Approximate values: calculated results with some random noise added.

Approximate DFT (r2SCAN) | an oxygen-site vacancy neighboring nitrogen substituting for oxygen in A-type lanthanum sesquioxide (remark: a level of N_O–v_O may be missing) | minimum computed energy of the pair at 4.56 Å relative to the pair at its shortest separation (total charge +1) | about 0.0 eV
For scandium substituting for aluminum neighboring carbon substituting for nitrogen in wurtzite aluminium nitride (remark: C_N–Sc_Al(+4) may not be converged; C_N(+4) may not be converged), approximate PBE0 gives the binding energy Eb for C_N⁴⁺ + Sc_Al⁰ → (C_N-Sc_Al)⁴⁺ (energy cost of separating the pair) as 0.91 eV.
For Cr3Ge on 4H-SiC(000-1) (remark: this method failed its lab check), approximate r²SCAN with HSE06 band edges gives the ΦBn as 1.39 eV.
When nitrogen at a substitutional site neighboring boron at a substitutional site in diamond-cubic germanium (Fd3̄m, cubic) is treated with approximate hybrid DFT (HSE06), the Ec − ε(0/−) is about 0.25 eV.
The value we adopt for the approximate hybrid DFT (HSE06) binding energy Eb for Fermi level at the conduction band minimum (energy cost of separating the pair) of Cl on S's site next to a vacancy of Mo in 2H-MoS2 (P63/mmc) (remark: Cl_S–v_Mo(-3) may not be converged; v_Mo(-3) may not be converged) is 1.91 eV.
